Surrogate-model predictions

When the Mo_Ti-W_Ti complex in anatase TiO2 is calculated with ML-predicted HSE06 (remark: shallow levels aren't counted), the distance of the +1/0 level below the conduction band is 0.05 eV.
When Si on the La sublattice immediately neighbouring one Fe atom in place of a host Al atom in rhombohedral LaAlO3 is calculated with estimated HSE06 (remark: shallow levels aren't counted), the thermodynamic charge transition level (+1/0) from the valence band is 3.23 eV.
We ran ML-predicted HSE06 on the Lu_Hf-Ti_Zr complex in HfZrO4 (Pc) (an ordered alloy) (remark: shallow levels aren't counted) and found that its energy of the 0/-1 transition above the valence band top is 0.7 eV.
We ran ML-HSE06 on a complex of one Ca atom in place of a host Zr atom and W substituting for Zr at nearest-neighbour separation in monoclinic ZrO2 (P21/c) and found that its energy released by the reaction Ca_Zr(-2) + W_Zr(+2) → Ca_Zr–W_Zr(0) is 1.1 eV.
We ran ML-HSE06 on the first-neighbour pair formed by Nb at a site normally held by B and the Mg-on-B substitution in bulk hexagonal BN and found that its binding energy (positive if they attract) (Mg_B(-1) + Nb_B(+1) → Mg_B–Nb_B(0)) is 1.78 eV.
When oxygen on the nitrogen site beside hafnium at a gallium site in wurtzite GaN is calculated with ML-predicted HSE06 (remark: shallow levels aren't counted), the thermodynamic charge transition level (+2/0) from the valence band is 3.06 eV.
We ran surrogate HSE06 on a complex of substitutional Al on the Hf sublattice and a N_i interstitial in polar orthorhombic HfO2 (remark: shallow levels aren't counted) and found that its transition level for +2/+1 relative to the VBM is 1.78 eV.
We ran surrogate HSE06 on the Be_C-Br_Si pair in 4H-SiC and found that its binding energy (positive if they attract) (Be_C(-1) + Br_Si(+1) → Be_C–Br_Si(0)) is 3.36 eV.
We ran ML-estimated HSE06 on a Co atom at an interstitial site beside Zr at a Hf site in hafnon, HfSiO4 (remark: shallow levels aren't counted) and found that its +3/+2 level, VBM-referenced is 0.96 eV.
We ran estimated HSE06 on Fe interstitial [+3] in GeO2 (rutile) and found that its energy barrier for diffusion (excluding formation) is 0.84 eV.
We ran ML-HSE06 on a single Al atom replacing Zn and substitutional Ti on the Zn site on neighbouring sites in cubic ZnTe and found that its binding energy (positive if they attract) (Fermi level at mid-gap) is 0.15 eV.
When the In monovacancy directly beside P on the In sublattice in c-In2O3 is calculated with ML-estimated HSE06 (remark: shallow levels aren't counted), the E(+1/-1) − E_VBM is 1.61 eV.
When Zr migration by the interstitial mechanism in SiGe (F-43m) (ordered zinc-blende, charge +2) is calculated with ML-r2SCAN, the activation energy for migration is 1.92 eV.
When the Al_Ga-Cr_i complex in zinc-blende GaAs is calculated with ML-HSE06 (remark: shallow levels aren't counted), the transition level above valence band (+1/0) is 0.99 eV.
When interstitial F next to interstitial Fe in c-Si is calculated with surrogate HSE06, the complex binding energy with E_F at mid-gap is 0.53 eV.
We ran estimated HSE06 on germanium on the indium site next to the gallium vacancy in InGaZnO4 (P2/m) (an ordered alloy) (remark: shallow levels aren't counted) and found that its energy of the +1/-1 transition above the valence band top is 1.34 eV.
When the Zn_Al substitutional defect and one C atom in place of a host N atom side by side in wurtzite AlN is calculated with surrogate HSE06, the binding energy (Fermi level at the conduction band's bottom) is -0.71 eV.
When the Ti_Si-Be_i complex in β-Si3N4 is calculated with ML-estimated HSE06, the binding energy (positive if they attract) (Ti_Si(0) + Be_i(+2) → Ti_Si–Be_i(+2)) is 0.36 eV.
When O_Ni + V_Ni complex in NiSi2 (Fm-3m) (fluorite-type) is calculated with ML-estimated r2SCAN, the migration barrier is 3.14 eV.
We ran surrogate HSE06 on the nearest-neighbour pair of Be substituting for Sn and C at a site normally held by Sn in rutile SnO2 (P42/mnm) and found that its binding energy (positive if they attract) (Be_Sn(-1) + C_Sn(0) → Be_Sn–C_Sn(-1)) is 0.94 eV.
When the nearest-neighbour configuration of Al occupying one Ga site and Ta at a site normally held by Ga in beta-Ga2O3 is calculated with ML-predicted HSE06 (remark: shallow levels aren't counted), the transition level above valence band (+1/0) is 3.85 eV.
We ran ML-r2SCAN on Mn_i, q = 0 in Y2O3 (bixbyite) and found that its migration barrier is 0.93 eV.
When Mg on W's site next to N on Se's site in bulk 2H-WSe2 is calculated with ML-predicted HSE06 (remark: shallow levels aren't counted), the ε(-2/-3) referenced to the valence band edge is 1.19 eV.
We ran ML-predicted HSE06 on one Mg atom in place of a host Ga atom next to the Sn_In substitutional defect in In0.5Ga0.5As, with In and Ga in alternate (001) planes (the real alloy is mostly random) and found that its pair binding energy at total charge 0 is 0.28 eV.
When Fe on Al's site next to Ti on Al's site in alpha-Al2O3 (R-3c) is calculated with surrogate HSE06, the binding energy with pair and constituents neutral is 0.62 eV.
We ran surrogate HSE06 on a complex of Br occupying one As site and Fe occupying one B site at nearest-neighbour separation in zinc-blende BAs and found that its binding energy of the complex formed via Br_As(+1) + Fe_B(-1) → Br_As–Fe_B(0) is 1.24 eV.
When the Cd-on-C substitution with a single Be atom replacing C as its nearest neighbour in C (Fd-3m) is calculated with ML-estimated HSE06, the neutral-state association energy is 6.47 eV.
When a single Li interstitial immediately neighbouring the Te-on-Ge substitution in diamond-cubic Ge is calculated with ML-predicted HSE06 (remark: shallow levels aren't counted), the thermodynamic charge transition level (+3/+1) from the valence band is 0.44 eV.
We ran ML-HSE06 on phosphorus in place of one silicon atom beside a Nb_Si substitution in α-quartz SiO2 and found that its binding energy (positive if they attract) (Nb_Si(-1) + P_Si(+1) → Nb_Si–P_Si(0)) is 1.95 eV.
When one Ti atom in place of a host Mg atom paired with substitutional As on the O site at nearest-neighbour distance in rock-salt MgO is calculated with ML-predicted HSE06 (remark: shallow levels aren't counted), the position of the +5/+4 level above the VBM is 0.42 eV.
When La replacing a Si atom beside F in place of one O atom in Si2N2O (Cmc21) is calculated with ML-HSE06, the binding energy, neutral complex from neutral partners is 5.17 eV.
When substitutional N on the P site in the first coordination shell of the Na_In substitutional defect in zinc-blende InP is calculated with surrogate HSE06 (remark: shallow levels aren't counted), the CBM-referenced depth of ε(0/-1) is 1.12 eV.